Estimated by a model fitted to DFT

crystal  functional  remark  W_sep [J m-2]
Nb2Se3(10-1)/Y2BiO2(103) interface  ML-estimated r2SCAN+rVV10  -  0.8
P6/mmm SrAg5(10-10) on R-3m Al4C3(0001)  ML-estimated r2SCAN+rVV10  this method failed a lab check: work of separation  1
I4/mmm WSi2(101) on R3c LiNbO3(11-20)  ML-estimated r2SCAN+rVV10  this method failed a lab check: work of separation  1.2
Er(10-10)/MgPd(110) interface  ML-estimated r2SCAN+rVV10  -  2.5
P3121 IrGe4(10-10) on Im-3m W(100)  ML-estimated r2SCAN+rVV10  -  4.1
CuPd(110) on Y-ended YB2(11−21) (aluminium diboride structure)  ML-estimated r2SCAN+rVV10  this method has passed no lab check, and failed one on pairs that react  2.9
Ti2N(210)/YCuO2(11-20) interface  ML-estimated r2SCAN+rVV10  this method failed a lab check: work of separation  2.2
hexagonal Co(0001)/MoO3(100) interface  ML-estimated r2SCAN+rVV10  this method failed a lab check: work of separation  1.4
YMg(110)/CdTe(110) interface  ML-estimated r2SCAN+rVV10  this method failed a lab check: work of separation  1.5
Cmcm ZrTe5(010) on P6/mmm AlB2(0001)  ML-estimated r2SCAN+rVV10  -  0.6
Pt2Ge3(201)/NbB2(11-20) interface  ML-estimated r2SCAN+rVV10  -  2.8
Ti(0001) on Si-ended V3Si(111) (A15 structure)  ML-estimated r2SCAN+rVV10  this method has passed no lab check, and failed one on pairs that react  4.4
P4/nmm BaHCl(001) on Fd-3m Ge(100)  ML-estimated r2SCAN+rVV10  -  0.4
Fm-3m Cu(110) on C2/m Sr2Ru3O10(100)  ML-estimated r2SCAN+rVV10  -  1.8
CdSiAs2(101)/BaZnO2(01-12) interface  ML-estimated r2SCAN+rVV10  -  0.8
HfSe2(0001)/GaF3(0001) interface  ML-estimated r2SCAN+rVV10  -  0.1
SnTe(100)/AlN(10-10) interface  ML-estimated r2SCAN+rVV10  -  1
IrGe(001)/Lu2Si2O7(010) interface  ML-estimated r2SCAN+rVV10  this method failed a lab check: work of separation  1.2
P63/mmc Ti2AlC(0001) on Fd-3m YRh2(110)  ML-estimated r2SCAN+rVV10  -  4.4
Nb2GaC(0001)/GaSb(111)A interface  ML-estimated r2SCAN+rVV10  this method failed a lab check: work of separation  2.9
ScB12(110)/ferroelectric orthorhombic ZrO2(110) interface  ML-estimated r2SCAN+rVV10  this method failed a lab check: work of separation  2.9
Ca(110)/GaP(110) interface  ML-estimated r2SCAN+rVV10  this method failed a lab check: work of separation  2.2
Ti3O(10-10)/ErMg(111) interface  ML-estimated r2SCAN+rVV10  -  2.8
P-3m1 Sb2Te(0001) on C2/m AlNbO4(001)  ML-estimated r2SCAN+rVV10  this method failed a lab check: work of separation  0.3
YB4(110)/CrB(010) interface  ML-estimated r2SCAN+rVV10  -  4.2
MgCu2(111)/NiB(010) interface  ML-estimated r2SCAN+rVV10  -  3
Fm-3m HoTe(100) on Pm-3m ScF3(110)  ML-estimated r2SCAN+rVV10  this method failed a lab check: work of separation  0.8
Fm-3m TaN(100) on Fd-3m C(111)  ML-estimated r2SCAN+rVV10  this method failed a lab check: work of separation  5.2
CuS(0001)/Mo3B2(110) interface  ML-estimated r2SCAN+rVV10  -  3.9
Mg3Sb2(0001)/NaCl(110) interface  ML-estimated r2SCAN+rVV10  -  0.6
CuSe2(101)/In(101) interface  ML-estimated r2SCAN+rVV10  -  0.9
BaMoO3(110)/TiIr3(110) interface  ML-estimated r2SCAN+rVV10  -  3